Surrogate-model predictions for possibly hypothetical materials

ML-r2SCAN+rVV10 run on Hg₃Te₂F₂ [I2₁3, No. 199] finished: Θ_D = 112 K